Estimated by a model fitted to DFT

ML-estimated DFT-HSE06 run on wurtzite GaN [P63mc], Ba on Ga's site next to Cd on Ga's site (remark: shallow levels aren't counted) finished: (1+/0) CTL above the VBM = 0.22 eV
ML-estimated DFT-HSE06 run on indium phosphide, (N_{P}–As_{P}) defect complex finished: binding energy Eb for (As_{P}–N_{P})× from As_{P}× + N_{P}× (energy released on pairing) = 0.05 eV